These calculated values have been blurred a little, so none is exact

| Compound | Space group | System | Functional | Remark | Result |
|---|---|---|---|---|---|
| cubic diamond (carbon) | - | NV center | approximate DFT-HSE06 | - | donor level (+/0) above E_v 0.57 eV |
| tetragonal rutile tin(IV) oxide | - | Sn-site Ga paired with Sn-site Ga | approximate DFT-HSE06 | the host may rearrange around Ga_Sn–Ga_Sn(+1) | donor level (+/0) above E_v 0.76 eV |
| wurtzite aluminium nitride | - | N-site C paired with a N-site vacancy | approximate DFT-HSE06 | - | binding energy ((C(N)-V(N))^{3+} from C(N)^{0} + V(N)^{3+}, positive means attraction) 0 eV |
| monoclinic zirconium(IV) oxide | - | O-site N paired with Zr-site Sr | approximate DFT-HSE06 | N_O–Sr_Zr(+5) may not be converged; the host may rearrange around Sr_Zr(+2) | binding energy (Fermi level at the host's own trapped hole's level, positive means attraction) 0.81 eV |
| monoclinic hafnium(IV) oxide | - | Hf-site Ca paired with O-site N | approximate DFT-HSE06 | the host may rearrange around Ca_Hf(0); the host may rearrange around N_O(+3) | binding energy ((Ca(Hf)-N(O))^{3+} from Ca(Hf)^{0} + N(O)^{3+}, positive means attraction) 2.6 eV |
| beryllium monoxide (BeO) | P63mc, hexagonal | Ru diffusing interstitially, wurtzite, singly positive, unpaired electrons: 1 | approximate DFT-HSE06 | - | E_mig within the (0 0 1) plane 1.25 eV |
| ZB gallium monoarsenide | - | Ga-site Sn paired with As-site Te | approximate DFT-HSE06 | - | transition level (2+/0) below E_c 0.04 eV |
| β-Ga2O3 | C2/m | Mg on Ga's site next to Zn on Ga's site | approximate DFT-HSE06 | - | binding energy (Fermi energy at the conduction band edge, positive means attraction) -0.71 eV |
| zircon (ZrSiO4) | - | O-site F paired with O-site F | approximate DFT-HSE06 | F_O–F_O(0) has rearranged away from the named sites; the host may rearrange around F_O–F_O(0); the host may rearrange around F_O–F_O(-1) | acceptor ionization energy (0/−) 5.86 eV |
| tungsten(IV) sulfide (WS2) | P63/mmc, hexagonal | Cl diffusing interstitially, bulk 2H, singly positive | approximate DFT-r2SCAN | - | E_mig within the (0 0 1) plane 0.29 eV |
| gallium(III) antimonide (GaSb) | F-43m, cubic | Si diffusing interstitially, zinc-blende, net charge 0 | approximate DFT-r2SCAN | - | three-dimensional migration energy 0.62 eV |
| diindium trioxide (In2O3) | Ia-3, cubic | Au diffusing interstitially, bixbyite, singly positive | approximate DFT-r2SCAN | - | three-dimensional migration energy 0.75 eV |